MoP2(010) [Cmc21] on a GeSb2Te4(0001) [R-3m] substrate was studied in ML-r²SCAN+rVV10 with HSE06 band edges (remark: this method failed a lab check), where its electron barrier equals 0.1 eV.

Within ML-r²SCAN+rVV10 with HSE06 band edges, Ir3Si4(100) [Pnma] on an AlN(10-10) [P63mc] substrate, coincidence cell 3 (remark: this method failed a lab check) is found to have an electron barrier of 2.6 eV.